At the ML-r2SCAN level, AlNiS₇Tb₃ in P6₃ shows a vibrational free energy (1000 K) of -348 meV/atom.
At the ML-r2SCAN level, H₃LaO₆Ra₂Ti₃ in P3̄m1 shows a states at Fermi level of 0.20 per eV per atom.
At the ML-r2SCAN level, Al₂ScYZn₄ in P4/mmm (remark: probably metallic, and in good metals electrons carry most of the heat) shows a minimum lattice thermal conductivity of 1.0 W/(m K).
At the ML-r2SCAN shifted to the HSE06 gap level, Na₃O₈ScV₂ in Pnnm shows an onset of direct absorption at 10 per μm of 5.2 eV.